Estimated by a model fitted to DFT

When Au(111) [Fm3̄m] grown on NdZn(111) [Pm3̄m] is calculated with surrogate r2SCAN+rVV10, the work of separation is 2.99 J m⁻². When Pbam Y4C5(100) on P21/m TaSe3(10-1) is calculated with surrogate r2SCAN+rVV10, the work of separation is 1.59 J m⁻². When SnF₄(001) [I4/mmm] grown on Si₃Ge(210) [P4̄m2] [diamond structure (310)] is calculated with surrogate r2SCAN+rVV10, the work of separation is 1.4 J m⁻². When the HfSiO₄(100)/Ti(0001) interface is calculated with surrogate r2SCAN+rVV10 (remark: this method failed a lab check: a work of adhesion's change between two substrates), the work of separation is 1.95 J m⁻². When Al(110) [Fm3̄m] grown on MoO₂(100) [P4₂/mnm] is calculated with surrogate r2SCAN+rVV10, the work of separation is 1.86 J m⁻². We ran surrogate r2SCAN+rVV10 on KYS₂(101̄4) [R3̄m] grown on BaAgP(0001) [P6₃/mmc] and found that its work of separation is 0.58 J m⁻². When Rh(100) [Fm3̄m] grown on AlF₃(011̄2) [R3̄c] is calculated with surrogate r2SCAN+rVV10 (remark: this method failed a lab check: work of separation), the work of separation is 0.42 J m⁻². We ran surrogate r2SCAN+rVV10 on PdTe(101̄0) [P6₃/mmc] grown on WB(001) [I4₁/amd] and found that its work of separation is 1.44 J m⁻². We ran surrogate r2SCAN+rVV10 on AuZn(110) [Pm3̄m] grown on Ti(0001) [P6₃/mmc] and found that its work of separation is 3.86 J m⁻². When YB₂(101̄1) [P6/mmm] grown on V(100) [Im3̄m] is calculated with surrogate r2SCAN+rVV10, the work of separation is 3.8 J m⁻². When P42/mnm RuO2(100) on F-43m ZnTe(100) is calculated with surrogate r2SCAN+rVV10 (remark: this method failed a lab check: work of separation), the work of separation is 0.77 J m⁻². We ran surrogate r2SCAN+rVV10 on BaCl₂(100) [Pnma] grown on BAs(100) [F4̄3m] and found that its work of separation is 0.7 J m⁻². We ran surrogate r2SCAN+rVV10 on Ba₂ZnO₃(001) [C2/c] grown on NaCl(100) [Fm3̄m] and found that its work of separation is 0.46 J m⁻². When VH₂(111) [Fm3̄m] grown on MgBr₂(0001) [P3̄m1] is calculated with surrogate r2SCAN+rVV10 (remark: this method failed a lab check: work of separation), the work of separation is 0.2 J m⁻². When Zn(101̄0) [P6₃/mmc] grown on BaI₂(101) [Pnma] is calculated with surrogate r2SCAN+rVV10 (remark: this method failed a lab check: work of separation), the work of separation is 0.27 J m⁻². When Fd-3m ZnAl2O4(110) on Fm-3m KBr(110) is calculated with surrogate r2SCAN+rVV10, the work of separation is 0.58 J m⁻². When LaAlO₃(112̄0) [R3̄c] grown on La₂Hf₂O₇(110) [Fd3̄m] is calculated with surrogate r2SCAN+rVV10, the work of separation is 0.88 J m⁻². We ran surrogate r2SCAN+rVV10 on SrAgP(101̄0) [P6₃/mmc] grown on InGaAs₂(100) [P4̄m2] [zincblende (110)] and found that its work of separation is 0.66 J m⁻². When BaI₂(001) [Pnma] grown on RbHoO₂(0001) [R3̄m] is calculated with surrogate r2SCAN+rVV10, the work of separation is 0.21 J m⁻². When SrCaSi(100) [Pnma] grown on CaSb₂O₆(112̄0) [P3̄1m] is calculated with surrogate r2SCAN+rVV10, the work of separation is 2.06 J m⁻². When P63/mmc AlTi4N3(0001) on R32 Ni3S2(01-12) is calculated with surrogate r2SCAN+rVV10, the work of separation is 4.09 J m⁻². We ran surrogate r2SCAN+rVV10 on HfTe₂(0001) [P3̄m1] grown on CaO(100) [Fm3̄m] (remark: this method failed a lab check: work of separation) and found that its work of separation is 0.39 J m⁻². When ZrMo₂(100) [Fd3̄m] grown on Cu₃TaSe₄(100) [P4̄3m] is calculated with surrogate r2SCAN+rVV10 (remark: this method failed a lab check: work of separation), the work of separation is 2.3 J m⁻². When LuMg(100) [Pm3̄m] grown on Ho(101̄0) [P6₃/mmc] is calculated with surrogate r2SCAN+rVV10, the work of separation is 2.32 J m⁻². We ran surrogate r2SCAN+rVV10 on P-3m1 Ag2F(10-10) on P63mc MgTe(10-10) (remark: this method failed a lab check: work of separation) and found that its work of separation is 1.15 J m⁻². When PaAs(100) [Fm3̄m] grown on Cu₃Ge(001) [Pmmn] is calculated with surrogate r2SCAN+rVV10, the work of separation is 2.08 J m⁻². When RuAl(100) [Pm3̄m] grown on CaCN₂(112̄0) [R3̄m] is calculated with surrogate r2SCAN+rVV10 (remark: this method failed a lab check: work of separation), the work of separation is 1.55 J m⁻². When Fd-3m ZrMo2(110) on R-3m NaHoS2(10-14) is calculated with surrogate r2SCAN+rVV10 (remark: this method failed a lab check: work of separation), the work of separation is 1.71 J m⁻². When Ta₄N₅(100) [I4/m] grown on Ta₂GaC(0001) [P6₃/mmc] is calculated with surrogate r2SCAN+rVV10, the work of separation is 3.81 J m⁻². When Pmmn TaNi3(010) on Fm-3m SrF2(111) is calculated with surrogate r2SCAN+rVV10 (remark: this method failed a lab check: work of separation), the work of separation is 0.93 J m⁻². When the rutile-type TiO₂(100)/Fe(110) interface is calculated with surrogate r2SCAN+rVV10 (remark: this method failed a lab check: a work of adhesion's change between two substrates), the work of separation is 1.59 J m⁻². We ran surrogate r2SCAN+rVV10 on the OsB₂(210)/K(110) interface (remark: this method has passed no lab check, and failed one on pairs that react) and found that its work of separation is 1.35 J m⁻².